Properties predicted by machine learning for real and hypothetical materials (not calculations).

Calculations on a cubic antiperovskite Sr3BiN(100)/hexagonal MoTe2(0001) junction with ML-r2SCAN+rVV10 with HSE06 band edges yield a conduction band offset (Sr3BiN relative to MoTe2) of 0.5 eV.